Machine-learning estimates for known or invented materials (not simulated directly)

formula  space group  functional  valence spin splitting coefficient α [eV Å]
Sr3LaY2P3H6  Pmn2_1  ML-r²SCAN + SOC  0.1052
Fr2SiP2  Ibam  ML-r²SCAN + SOC  0.0000
MgZrRhTl  F-43m  ML-r²SCAN + SOC  0.1230
Pb2ZrTiO6  R3m  ML-r²SCAN + SOC  0.3299
Li3Ca3ZnCl2F9  Pm-3m  ML-r²SCAN + SOC  0.0000
Cs9Ca6Br7Cl14  P-1  ML-r²SCAN + SOC  0.0000
Na2RbK3Br6  C2/m  ML-r²SCAN + SOC  0.0000
C13Cl13AgN4O3S  P-1  ML-r²SCAN + SOC  0.0000
ScSbSe  Pnma  ML-r²SCAN + SOC  0.0000
Li3AgS2  R-3c  ML-r²SCAN + SOC  0.0000
MgOsSe4  Pna2_1  ML-r²SCAN + SOC  0.1787
TlGa3(BO3)4  P2_1/c  ML-r²SCAN + SOC  0.0000